A fitted model's guesses for materials that may not exist (not calculations)

| Crystal | Space group | System | Functional | Remark | Result |
|---|---|---|---|---|---|
| film of HfPt3 on Cd2SeTe(001) | - | - | ML-r2SCAN | - | interface energy 1.23 J/m² |
| Mo3O2S4 | Cm | - | ML-r2SCAN | - | static permittivity 11.4 |
| In0.125Ga0.875As0.25Sb0.75/Al0.5625Ga0.4375As0.125Sb0.875 interface grown on GaSb(001) | - | - | ML-HSE06 + spin-orbit coupling | this method failed a lab check | hole barrier from the first layer into the second 0.24 eV |
| V2Ni2GaSb | I-42d | interstitial H | ML-r2SCAN with HSE06 band edges | further charges may be stable | transition level above valence band (+1/0) 0.65 eV |
| CuAgTe4PtAuN4 | Pm | - | ML-r2SCAN | - | predicted band gap 0.00 eV |
| (211) AlZr2 surface | I4/mcm | - | ML-r2SCAN | - | surface energy 1.79 J/m2 |
| PbTi0.25Zr0.75O3/SrTi0.25Zr0.75O3 interface grown on Y0.5Bi0.5LuO3(001) | - | - | an ML model of a dielectric-dependent hybrid + spin-orbit coupling | this method failed a lab check | electron barrier from the first layer into the second 0.40 eV |
| GaAs/Al0.1875In0.8125P interface grown on Al0.625Ga0.375As(001) | - | - | ML-HSE06 + spin-orbit coupling | this method failed a lab check | electron barrier from the first layer into the second 0.12 eV |